MgZn3SnSe4S2 in Pma2, #28 was studied in ML-DFT-r2SCAN, where its crystallographic density D_x equals 4.49 g/cm3.
Within ML-optB86b-vdW, Y3AlSe6 in Cmc21, #36 is found to have a crystallographic density D_x of 4.97 g/cm3.
Within ML-r2SCAN+rVV10, Ge14As7Ru9 in Pm, #6 is found to have a crystallographic density D_x of 8.20 g/cm3.
Within ML-DFT-r2SCAN, Ag3Ta2 in P63/mmc, #194 is found to have a crystallographic density D_x of 13.0 g/cm3.